According to ML-r²SCAN, orthorhombic Mo2RuGa8 (space group Imma) has an imaginary part of the interband dielectric function at 1.5 eV of 15.7.
At the ML-r²SCAN level, rhombohedral Zn6In2Ni3Pt9 (space group R3m) shows an imaginary part of the interband dielectric function at 1.5 eV of 26.4.
According to ML-r²SCAN, tetragonal PdGa2 (space group I4/mmm) has an imaginary part of the interband dielectric function at 1.5 eV of 19.5.
At the ML-r²SCAN level, orthorhombic ScNbSbO (space group Cmc21) shows an imaginary part of the interband dielectric function at 1.5 eV of 15.7.
At the ML-r²SCAN level, orthorhombic WNbRh2 (space group Pmm2) shows an imaginary part of the interband dielectric function at 1.5 eV of 29.2.
According to ML-r2SCAN+rVV10, hexagonal BaMo6Te6 (space group P-6) has an imaginary part of the interband dielectric function at 1.5 eV of 5.38.
According to ML-r²SCAN, MgMn2CoC (space group P4/mmm) has an imaginary part of the interband dielectric function at 1.5 eV of 19.1.
At the ML-r²SCAN level, tetragonal TaTiRh (space group P4/nmm) shows an imaginary part of the interband dielectric function at 1.5 eV of 33.7.